Surrogate-model predictions

bixbyite In2O3 [Ia-3], interstitial Li next to interstitial O | ML-HSE06 hybrid DFT | binding energy (neutral pair from neutral constituents, > 0 is attractive) 0.45 eV